Machine-learning estimates (not simulated directly)

According to ML-DD-RSH-CAM with spin-orbit coupling, CsZr2Ti3NbO13 (space group P-1) has a predicted VBM–CBM gap of 6.47 eV.
According to ML-HSE06 hybrid DFT, C20H36N4O4Ta2S4 (space group P-1) has a predicted VBM–CBM gap of 3.05 eV.
At the ML-HSE06 hybrid DFT level, In₂HgGeBi₄ (space group P4̄m2) shows a predicted VBM–CBM gap of 0.00 eV.
At the ML-HSE06 hybrid DFT level, C₁₁H₅F₄PO (space group P1̄) shows a predicted VBM–CBM gap of 4.13 eV.